Surrogate-model predictions

Task: estimate the ML-HSE06 result for a nearest-neighbor pair of a Sc_Hf substitution and N substituting for O in monoclinic HfO2.
Answer: binding energy for E_F pinned at the conduction band's bottom -0.4 eV

Q: What does ML-predicted HSE06 give for a complex of Se at a site normally held by Si and a single Ge atom replacing Si at nearest-neighbour separation in 4H-SiC (P63mc)?
A: The complex binding energy, Ge_Si(0) + Se_Si(0) → Ge_Si–Se_Si(0) is 0 eV.